Bi2(SO3)2(SO4) (C2/c) | ML-r2SCAN | heat of formation: -1.33 eV per atom
LiO2Ge (Pnma) | ML-r2SCAN | heat of formation: -1.86 eV per atom